1. glassy SiO2-Al2O3-P2O5 (molar ratio 76.5:18.5:4.9): ML-r²SCAN+rVV10 (remark: a learned potential made the glass) elastic modulus 73 GPa
2. amorphous Si84Ba16 oxynitride with 25% N: ML-r²SCAN with HSE06's shift (remark: a learned potential made the glass; this method failed a lab check) estimated band gap energy by the Tauc method 5.4 eV
3. glassy Si14.7Ta10.8Y7.2O67.3: ML-r2SCAN (remark: a learned potential made the glass) estimated electronic band gap taking tail states into account 4.0 eV
4. Ti3Ir on diamond(110): ML-r2SCAN interfacial energy σ 2.7 J m-2